Surrogate-model predictions

tetragonal La2BiO2(101) grown on cubic NaCl(100) was studied in estimated r2SCAN+rVV10 (remark: this method failed a lab check: work of separation), where its work of separation equals 0.52 J/m².
Within estimated r2SCAN+rVV10, cubic SmRh(111) grown on cubic CsPbBr3(100) (remark: this method failed a lab check: work of separation) is found to have a work of separation of 1.38 J/m².
Within estimated r2SCAN+rVV10, P21/c Pt5Se4(001) on Fm-3m CaF2(110) (remark: this method failed a lab check: work of separation) is found to have a work of separation of 0.41 J/m².
hexagonal ZrTe(11-20) grown on cubic V(100) was studied in estimated r2SCAN+rVV10, where its work of separation equals 2.26 J/m².
hexagonal Ti2AlC(0001) grown on cubic LaRu2(110) was studied in estimated r2SCAN+rVV10, where its work of separation equals 4.19 J/m².
monoclinic TaAs2(10-1) grown on cubic Nb(100) was studied in estimated r2SCAN+rVV10, where its work of separation equals 3.41 J/m².
orthorhombic WTe2(001) grown on tetragonal PdHg(101) was studied in estimated r2SCAN+rVV10, where its work of separation equals 0.76 J/m².
Within estimated r2SCAN+rVV10, C2/m TaAs2(10-1) on Fm-3m NaH(100) (remark: this method failed a lab check: work of separation) is found to have a work of separation of 0.39 J/m².
Within estimated r2SCAN+rVV10, P63/mcm Y5Ge3(10-10) on P-62m NaO(10-10) (remark: this method failed a lab check: work of separation) is found to have a work of separation of 4.82 J/m².
cubic NbN(100) grown on tetragonal MgH2(100) was studied in estimated r2SCAN+rVV10 (remark: this method failed a lab check: work of separation), where its work of separation equals 1.32 J/m².
hexagonal NiAs(10-11) grown on tetragonal CuGaS2(101) was studied in estimated r2SCAN+rVV10 (remark: this method failed a lab check: work of separation), where its work of separation equals 1.26 J/m².
Within estimated r2SCAN+rVV10, orthorhombic ZrSi2(021) grown on hexagonal Cr2AlC(0001) is found to have a work of separation of 4.4 J/m².
Within estimated r2SCAN+rVV10, ilmenite-type MgTiO3(0001) covered by RuAl(110) (remark: this method failed a lab check: a work of adhesion's change between two substrates) is found to have a work of separation of 0.94 J/m².
Within estimated r2SCAN+rVV10, cubic Li2Te(111) grown on tetragonal BaZrN2(001) is found to have a work of separation of 0.85 J/m².
Fd-3m ZrW2(111) on P3121 GaPO4(10-10) was studied in estimated r2SCAN+rVV10 (remark: this method failed a lab check: work of separation), where its work of separation equals 2.28 J/m².
hexagonal Ru(0001) grown on cubic Ir(110) was studied in estimated r2SCAN+rVV10, where its work of separation equals 5.21 J/m².
cubic C(111) grown on rhombohedral TlSbTe2(0001) was studied in estimated r2SCAN+rVV10, where its work of separation equals 1.06 J/m².
Within estimated r2SCAN+rVV10, orthorhombic CaTiO3(100) grown on orthorhombic NaMgF3(001) is found to have a work of separation of 1.9 J/m².
Pnma YF3(010) on R-3m RbSmO2(10-14) was studied in estimated r2SCAN+rVV10, where its work of separation equals 0.68 J/m².
Within estimated r2SCAN+rVV10, orthorhombic GeAsSe(001) grown on tetragonal CaZnF4(001) is found to have a work of separation of 0.38 J/m².
Within estimated r2SCAN+rVV10, anti-CdI2-type Ta2C(01−11) covered by Cu3Au(111) (remark: this method has passed no lab check, and failed one on pairs that react) is found to have a work of separation of 3.13 J/m².
cubic Y2C3(110) grown on cubic SrZrO3(110) was studied in estimated r2SCAN+rVV10 (remark: this method failed a lab check: work of separation), where its work of separation equals 1.84 J/m².
orthorhombic BaZnOS(011) grown on tetragonal Tb2O2Te(102) was studied in estimated r2SCAN+rVV10, where its work of separation equals 1.2 J/m².
Cmcm YGe(111) on R-3m Y2C(0001) was studied in estimated r2SCAN+rVV10, where its work of separation equals 1.97 J/m².